Values estimated by a neural network for real and hypothetical materials (not calculations).

[ML-r2SCAN+rVV10] amorphous Ga26Te45Se29 (remark: a learned potential made the glass): E_form = -0.3 eV per atom
[ML-r2SCAN with HSE06 band edges] ReO3/Si(100) Schottky junction, with N segregated at the interface (remark: this method failed a lab check): φ_Bn = 0.6 eV
[ML-r2SCAN meta-GGA] amorphous SiO2/HfO2 with a mixed-oxide dipole layer (75% Na, 25% Nd) (remark: a learned potential made the glass; this method failed a lab check; the HfO2 is largely crystalline): threshold-voltage change (ΔV_TH) = -1.38 V
[ML-r2SCAN meta-GGA] CdInAlTe4 (space group I-4, no. 82): κ_L (avg., isotopically pure, 300 K, r2SCAN-BTE) = 3.2 W/(m K)
[ML-r2SCAN+rVV10] glassy Si0.66Sr0.34O1.66 (remark: a learned potential made the glass): volumetric mass density = 3.2 g/cm3
[ML-HSE06 hybrid DFT] lanthanum sulfide (La2S3) (space group Fddd, no. 70), (1 0 3)-oriented surface, from the bulk band edges: IP = 6.0 eV
[ML-DFT (PBEsol)] Al10Co3Ir2Rh2 (space group P-6m2, no. 187): ρ(300 K) = 16 μΩ cm
[ML-r2SCAN meta-GGA] Na4Li2U3Te3O21 (space group Pm, no. 6), temp. 300 K: isotopically pure lattice thermal conductivity = 1.5 W/(m K)
[ML-r2SCAN with HSE06 band edges] BaPb4Se5 (space group I4/m, no. 87), selenium vacancy defect (remark: further charges may be stable): (0/-) CTL above the VBM = 1.4 eV
[ML-r2SCAN meta-GGA] Nb10Ir2Ga3 (space group Pnnm), neutral Ga vacancy, Ga-rich: formation energy E_f = 3.4 eV
[an ML model of a dielectric-dependent hybrid + spin-orbit coupling] K0.5Ag0.5Ta0.5Nb0.5O3/BaGeO3 on KTa0.25Nb0.75O3(001) (remark: this method failed a lab check): valence band offset ΔE_v (positive if lower in the second layer) = 0.0 eV
[ML-r2SCAN meta-GGA] MgBe2Sc4N6 (space group R3m), (01-18) surface: surface energy γ = 1.4 J/m²